Rough figures, taken from calculations and perturbed at random.

The approximate r2SCAN prediction for the migration barrier height along [0 0 1] of migration of the fluorine interstitial in ZrSiO₄ (I4₁/amd, zircon-type, charge state -1) is 0.13 eV.
At the approximate r2SCAN level, the ΔE_m for 3D migration for migration of the fluorine interstitial in Ni is 0.39 eV.
Checked the approximate HSE06 migration barrier height along [0 0 1] for migration of the sodium interstitial in Si₃N₄ (P6₃/m, β-phase, charge state +1) and got 0.32 eV.
The predicted E_mig within the (1 0 0) plane for S migration by the vacancy mechanism in HfO2 (P21/c, monoclinic, on O's site, paired with a vacancy of O, charge 0), using approximate HSE06, is about 3.55 eV.
For migration of the chlorine interstitial in aluminum nitride (AlN) (charge state +1), we find the approximate HSE06 ΔE_m for 3D migration to be about 1.4 eV.
The short answer is that the approximate r2SCAN ΔE_m for 3D migration for migration of the platinum interstitial in SiC (F4̄3m, 3C, charge state 0) is about 1.9 eV.
What does approximate r2SCAN give for the ΔE_m for 3D migration of migration of the ruthenium interstitial in Si (charge state 0, unpaired electrons: 2) (remark: By the program's test, r2SCAN's top is a crossing of two electronic states, and not a smooth saddle)? about 1.3 eV.
Approximate r2SCAN predicts the ΔE_m for 3D migration for migration of the bromine interstitial in YOF (R3̄m, rhombohedral, charge state +1) to be 2.06 eV.
Within approximate r2SCAN, the ΔE_m for 3D migration for migration of the gallium interstitial in Si (charge state +1) comes to 1.1 eV.
The approximate r2SCAN value of the ΔE_m for 3D migration for Al migration by the vacancy mechanism in Nb (Im-3m, bcc, on Nb's site, paired with a vacancy of Nb) is 1.1 eV.
Note that the approximate HSE06 ΔE_m for 3D migration for migration of the manganese interstitial in BAs (F4̄3m, zinc-blende, charge state +1, unpaired electrons: 4) is about 1.40 eV.
The ΔE_m for 3D migration obtained with approximate r2SCAN for migration of the Mg_Sn–V_Sn pair in tin oxide (SnO₂) (P4₂/mnm, rutile, charge state -6) (remark: r2SCAN's barrier changed by -0.51 eV from the smaller supercell to the larger, so it may not be converged in the cell's size; The guest and the vacancy have formal charges of one sign, so they may repel, and be kept together only by the definition; In r2SCAN a form with the empty site further from the guest, or the host further rearranged, lies up to 1.0 eV below the lowest compact form; In r2SCAN, at the lowest form, a mostly filled level lies 0.35 eV above the host's conduction edge, so with that method's gap the defect may not hold this charge there) is 1.98 eV.
